Machine-learning estimates for possibly hypothetical materials.

When Mn and Ta on each other's sites in TaMnGe (P-62m) (charge: 0) is calculated with ML-DFT (r2SCAN), the energy to exchange two nearby atoms is 1.13 eV. We ran ML-DFT (r2SCAN) on Mg and Fe on each other's sites in Mg2FeO3 (Cm) (charge: 0) and found that its energy to exchange two nearby atoms is -0.15 eV. When Ga and Ta on each other's sites in TaGa12 (Im-3) (charge: 0) is calculated with ML-DFT (r2SCAN), the energy to exchange two nearby atoms is 1.88 eV. When the Y–Ti exchange defect in tetragonal O5TiY2 (#82) (charge: 0) is calculated with ML-DFT (r2SCAN), the energy to exchange two nearby atoms is 2.35 eV. When the Ru–Ta exchange defect in hexagonal Ru3Ta (#187) (charge: 0) is calculated with ML-DFT (r2SCAN), the energy to exchange two nearby atoms is -0.56 eV. We ran ML-DFT (r2SCAN) on the Ba–Ta exchange defect in tetragonal BaO6Ta4 (#123) (charge: 0) and found that its energy to exchange two nearby atoms is 8.28 eV. We ran ML-DFT (r2SCAN) on the Ir–P exchange defect in tetragonal BaIr2P2 (#139) (charge: 0) and found that its energy to exchange two nearby atoms is 3.43 eV. We ran ML-DFT (r2SCAN) on Ag and Ge on each other's sites in TmAgGe (P63mc) (charge: 0) and found that its energy to exchange two nearby atoms is 1.82 eV.